Within ML-r2SCAN, Ba3MgTiWO9 (P63mc) is found to have an effective mass (holes) of 3.3 m_e.
FrK₇Mg₄F₁₆ (P3̄) was studied in ML-r2SCAN, where its high-frequency dielectric constant equals 2.00.
The (211) surface of Ta5B2As (I4/mcm) was studied in ML-RPBE, where its RPBE adsorption energy of H equals -1.09 eV.
Sc₃NbO₆ (Ibca) was studied in ML-r²SCAN+U, where its incompressibility equals 185 GPa.
WP₂Se₇ (C2) was studied in ML-r²SCAN+rVV10, where its incompressibility equals 20.0 GPa.
amorphous Te₄₅La₂₈Si₂₇ was studied in ML-r²SCAN+rVV10 (remark: a learned potential made the glass), where its E equals 35.0 GPa.
Within ML-r²SCAN with HSE06's shift, amorphous HfO₂-Al₂O₃-SrO (23.2 mol% SrO and 22 mol% Al₂O₃, balance HfO₂) (remark: a learned potential made the glass; this method failed a lab check) is found to have a predicted E_Tauc of 5.69 eV.
Ti₂PtH₂ (I4/mmm) was studied in ML-r2SCAN, where its free-carrier plasma frequency equals 4.27 eV.
MgAuAl (0 0 1) (Pnma) was studied in ML-r2SCAN, where its surface energy σ equals 1.14 J/m^2.
Within ML-r²SCAN+rVV10, amorphous WO₃-doped Ta₂O₅ (16.5 mol% WO₃) (remark: a learned potential made the glass) is found to have a per-atom formation energy of -2.95 eV atom⁻¹.
Within ML-HSE06+SOC, InₓAl₁₋ₓAs (x = 0.75)/InₓAl₁₋ₓAs (x = 0.875), strained to GaSb (001) (remark: this method failed a lab check) is found to have a conduction band offset (In₀.₈₇₅Al₀.₁₂₅As relative to In₀.₇₅Al₀.₂₅As) of -0.15 eV.
Y₂ThNi (Pnma) was studied in ML-r2SCAN, where its incompressibility equals 55 GPa.